Values estimated by a neural network for materials that may not exist

ML-DFT-r2SCAN predicts that Zr–Ti–Si glass (72 at.% Zr, 6 at.% Ti and 22 at.% Si) (remark: a learned potential made the glass) has a dens. of 5.99 g cm⁻³.
ML-DFT-r2SCAN predicts that Zr–Ti glass (55 at.% Zr and 45 at.% Ti) (remark: a learned potential made the glass) has a dens. of 5.78 g cm⁻³.
ML-DFT-r2SCAN gives Fe–Co–Zr–B glass (33 at.% Fe, 33 at.% Co, 17 at.% Zr and 17 at.% B) (remark: a learned potential made the glass) a dens. of 7.54 g cm⁻³.
ML-DFT-r2SCAN predicts that amorphous Co47B36Si17 (remark: a learned potential made the glass) has a dens. of 6.78 g cm⁻³.
ML-r2SCAN+rVV10 gives amorphous Ge40Zn37Sn18Ga5 oxide (remark: a learned potential made the glass) a dens. of 5.26 g cm⁻³.
ML-r2SCAN+rVV10 predicts that amorphous zirconium silicon aluminum hafnium oxide (Si/(Zr+Si+Al+Hf) = 0.25, Al/(Zr+Si+Al+Hf) = 0.21, Hf/(Zr+Si+Al+Hf) = 0.1) (remark: a learned potential made the glass) has a dens. of 4.67 g cm⁻³.
ML-r2SCAN+rVV10 gives amorphous tin gallium barium oxide (Ga/(Sn+Ga+Ba) = 0.2, Ba/(Sn+Ga+Ba) = 0.13) (remark: a learned potential made the glass) a dens. of 6.14 g cm⁻³.
ML-r2SCAN+rVV10 gives amorphous Ti83Te17 oxide (remark: a learned potential made the glass) a dens. of 4.24 g cm⁻³.
ML-r2SCAN+rVV10 predicts that amorphous Zn28Hf28In26Ga18 oxide (remark: a learned potential made the glass) has a dens. of 7.09 g cm⁻³.
ML-r2SCAN+rVV10 predicts that amorphous Ge–Sb–Te–S (31 at.% Ge, 36 at.% Sb, 19 at.% Te and 14 at.% S) (remark: a learned potential made the glass) has a dens. of 5.37 g cm⁻³.
ML-r2SCAN+rVV10 gives amorphous silicon boron aluminum oxide (B/(Si+B+Al) = 0.16, Al/(Si+B+Al) = 0.14) (remark: a learned potential made the glass) a dens. of 2.20 g cm⁻³.
ML-r2SCAN+rVV10 gives amorphous Ti85Si9Ni6 oxide (remark: a learned potential made the glass) a dens. of 3.81 g cm⁻³.
ML-r2SCAN+rVV10 gives amorphous Ag39In34Zn27 oxide (remark: a learned potential made the glass) a dens. of 6.81 g cm⁻³.
ML-r2SCAN+rVV10 gives amorphous zirconium niobium aluminum oxide (Nb/(Zr+Nb+Al) = 0.32, Al/(Zr+Nb+Al) = 0.07) (remark: a learned potential made the glass) a dens. of 5.11 g cm⁻³.
ML-r2SCAN+rVV10 gives amorphous hafnium lanthanum tantalum oxide (La/(Hf+La+Ta) = 0.37, Ta/(Hf+La+Ta) = 0.18) (remark: a learned potential made the glass) a dens. of 7.96 g cm⁻³.
ML-r2SCAN+rVV10 predicts that amorphous Al63Si22Pb15 oxide (remark: a learned potential made the glass) has a dens. of 3.89 g cm⁻³.